Output of a DFT surrogate for real and hypothetical materials

ML-r²SCAN with hybrid band edges gives Zr0.7Sm0.3O1.35N0.34 on a GaN substrate (remark: a learned potential made the glass; this method failed a lab check; 4f levels left out) a conduction band offset (barrier for electrons) of 1.0 eV.

ML-r²SCAN with hybrid band edges predicts that La0.5Ba0.5O1.07P0.12 on a GaN substrate (remark: a learned potential made the glass; this method failed a lab check) has a conduction band offset (barrier for electrons) of 0.9 eV.

ML-r²SCAN with hybrid band edges gives Sc0.6Tb0.4O0.91N0.39 on a 4H-SiC substrate (remark: a learned potential made the glass; this method failed a lab check; 4f levels left out) a conduction band offset (barrier for electrons) of 0.0 eV.

ML-r²SCAN with hybrid band edges gives Ge0.8Ta0.2O2.1 on a GaN substrate (remark: a learned potential made the glass; this method failed a lab check) a conduction band offset (barrier for electrons) of 1.3 eV.

ML-r²SCAN with hybrid band edges gives Hf0.8Al0.2O1.9 on a SiGe substrate (remark: a learned potential made the glass; this method failed a lab check) a conduction band offset (barrier for electrons) of 2.1 eV.

ML-r²SCAN with hybrid band edges gives Hf2As2O9 on a WS2 monolayer substrate (remark: a learned potential made the glass; this method failed a lab check) a conduction band offset (barrier for electrons) of 1.2 eV.

ML-r²SCAN with hybrid band edges predicts that La0.9Hf0.1O0.94N0.4 on a GaN substrate (remark: a learned potential made the glass; this method failed a lab check) has a conduction band offset (barrier for electrons) of 0.7 eV.

ML-r²SCAN with hybrid band edges predicts that Hf0.6Ga0.4O1.8 on a Ge substrate (remark: a learned potential made the glass; this method failed a lab check) has a conduction band offset (barrier for electrons) of 2.1 eV.

ML-r²SCAN with hybrid band edges gives GaCrO3 on a GaN substrate (remark: a learned potential made the glass; this method failed a lab check) a conduction band offset (barrier for electrons) of 1.2 eV.

ML-r²SCAN with hybrid band edges predicts that Ta0.7In0.3O2.2 on a GaN substrate (remark: a learned potential made the glass; this method failed a lab check) has a conduction band offset (barrier for electrons) of 0.9 eV.

ML-r²SCAN with hybrid band edges gives In0.9Ba0.1O1.45 on a GaN substrate (remark: a learned potential made the glass; this method failed a lab check) a conduction band offset (barrier for electrons) of -1.4 eV.

ML-r²SCAN with hybrid band edges predicts that Al0.9Y0.1O1.5 on a MoSe2 monolayer substrate (remark: a learned potential made the glass; this method failed a lab check) has a conduction band offset (barrier for electrons) of 1.9 eV.